These notes report only estimates from a machine-learned model of what the named methods would give, not calculations or measurements. Some random noise has been added.

In the case of the nearest-neighbour pair of the H-on-O substitution and interstitial Na in rutile TiO2, the binding energy (separated minus paired, all defects neutral) from ML-estimated HSE06 is about 1.67 eV.
What does ML-estimated HSE06 give for the neutral-pair binding energy (positive when the pair is more stable than its separate neutral parts) of a single vanadium interstitial and the Cr interstitial on neighbouring sites in C? about 4.18 eV.
Applied to a complex of a single La atom replacing Mo and an added Nb atom on top of the layer at nearest-neighbour separation in monolayer MoSe2, ML-estimated HSE06 gives the pair binding strength (energy by which the neutral pair lies below its separate neutral constituents) as 3.9 eV.
Turning to the 1NN complex of F at a site normally held by O with Hf on the Be sublattice in wurtzite BeO, the ML-estimated HSE06 neutral-pair binding energy (positive when the pair is more stable than its separate neutral parts) amounts to -0.87 eV.
